Calculated results with some random noise added

diamond cubic Si [Fd-3m], B on Si's site next to In on Si's site; approximate DFT-HSE06; (2-/-) double acceptor level above the valence band: 0.74 eV
HfO$_{2}$ [Pca2$_{1}$, no. 29], nearest-neighbor O$_{\mathrm{i}}$–H$_{\mathrm{i}}$ pair; approximate DFT-HSE06; (+/2+) double donor level above the valence band: 0.59 eV